Learned estimates of DFT results for real and hypothetical materials (not simulated directly)

formula & space group & theory & estimated energy band gap [eV] \\
\hline
Nb3Zn3N & Fd-3m & ML-r2SCAN & 0.00 \\